# Surrogate-model predictions for materials that may not exist (not calculations)

crystal, functional, interfacial energy [J m⁻²]
ZnO(000-1) with a Pt3Sn overlayer, ML-DFT-r2SCAN, 1.05
3C-SiC(100) with a Zr3Ga2 overlayer, ML-DFT-r2SCAN, 1.62
SiGe(100) with a V3Pd overlayer, ML-DFT-r2SCAN, 0.32
Pd2Si on AlSb(110), ML-DFT-r2SCAN, 0.47
AuGa2 on AlGaN2(000-1), ML-DFT-r2SCAN, 1.56
Si(111) with a PdBi2 overlayer, ML-DFT-r2SCAN, 0.41
VPt2 on CdTe(001), ML-DFT-r2SCAN, 1.11
BAs(110) with a TiAl3 overlayer, ML-DFT-r2SCAN, 1.26
"Si(110) with a SnP3 overlayer, with segregated N", ML-DFT-r2SCAN, 0.20
ZnO(000-1) with a ZrAl3 overlayer, ML-DFT-r2SCAN, -3.41
Nb3Ga2 on InP(001), ML-DFT-r2SCAN, 0.23
RuGa on α-Ga2O3(0001), ML-DFT-r2SCAN, 1.43